Learned estimates of DFT results for possibly hypothetical materials (not first-principles results)

With ML-DFT-r2SCAN, we obtain for MnGa2Bi (P42/mnm, No. 136) an estimated band gap of 0.00 eV.
With ML-r²SCAN+rVV10, we obtain for the tellurium–zinc anti-site defect pair in Zn4In6Ga2TeS11 (P1, No. 1) (charge: 0) an energy to exchange two nearby atoms of 3.15 eV.
With ML-DFT-r2SCAN, we obtain for SrYNiRh (Amm2, No. 38) a formation energy of -0.33 eV per atom.
Calculations on amorphous C47Si22B27N4 at 2.914 g/cm³ with ML-DFT-r2SCAN (remark: a learned potential made the glass) yield a static dielectric constant of 13.5.